Estimates from a network trained on simulations for possibly hypothetical materials:

ML-DFT (r2SCAN) run on hafnium cobalt phosphide (Hf3CoP3) (C2/m) finished: interband contribution to ε2 at 1.25 eV = 29.4
ML-r2SCAN+rVV10 and r2SCAN run on AlSiPS (P3m1) finished: highest LO frequency of the IR-active modes = 535 cm-1
ML-r2SCAN+rVV10 and r2SCAN run on Ba2ZnSnSe4 (P2/m) finished: effective mass of the hole polaron = 0.89 m₀
ML-r2SCAN+U run on zirconium copper oxide (Zr9CuO20) (P1) finished: κ_min = 1.59 W/m-K
ML-r2SCAN+rVV10 run on La6Cd3I5 (C2/m) finished: spectral width of the hyperbolic regime = 0.004 eV
ML-r2SCAN+rVV10 run on B8H6ClBr (P1) finished: estimated min. direct gap (incl. SOC) = 4.24 eV
ML-DFT (r2SCAN) run on Sn2PON (P3m1) finished: mh (∥ ab) = 1.16 m₀
ML-r2SCAN shifted to the HSE06 gap run on ScSnSbO6 (P312) finished: photon energy at which the direct absorption coefficient reaches 10 μm⁻¹ = 5.48 eV
ML-r2SCAN+rVV10 run on amorphous tungsten-germanium-selenium (6 at.% W, 7 at.% Ge and 87 at.% Se) (remark: a learned potential made the glass) finished: average coordination number = 2.4
ML-r2SCAN+rVV10 run on calcium silver bismuth telluride (CaAg5Bi9Te3) (Pm-3n) finished: interband contribution to ε2 at 2 eV = 21.0
ML-DFT (r2SCAN) run on Hf2InAgSnAu2 (Cm) finished: interband contribution to ε2 at 1.25 eV = 25.2
ML-DFT (r2SCAN) run on lanthanum nickel phosphide (La2NiP2) (P6_3/mmc) finished: highest magnetic moment on any atom = 0.132 μ_B